As14BaCa3Cl2 in P4/mmm / ML-r²SCAN+rVV10 / elastic constant (C66) 21.8 GPa
Bi2CoCrMo2O11 in P-1 / ML-r²SCAN+U / elastic constant (C66) 54.7 GPa
K2O6Sc2Ti in Pmmm / ML-r2SCAN / elastic constant (C66) 84.0 GPa
La2Ag3Si in Cm / ML-r2SCAN / elastic constant (C66) 23.4 GPa
Al2TmZn2 in I4/mmm / ML-r2SCAN / elastic constant (C66) 65.2 GPa
La5RbTe8 in I-4 / ML-r²SCAN+rVV10 / elastic constant (C66) 20.8 GPa
C12H20N2O6 in P-1 / ML-r²SCAN+rVV10 and r²SCAN / elastic constant (C66) 8.6 GPa
GeS6Se2SiZr2 in P21 / ML-r²SCAN+rVV10 / elastic constant (C66) 25.6 GPa